Output of a DFT surrogate for materials that may not exist (not simulated directly)

In₂O₃(100) grown on CuInS₂(101) by ML-r2SCAN+rVV10 with HSE06 band edges → ΔE_v (In₂O₃ relative to CuInS₂) -2.07 eV
(100) WMnSrBaO₆ surface (F-43m), from the bulk band edges by ML-HSE → IP 3.73 eV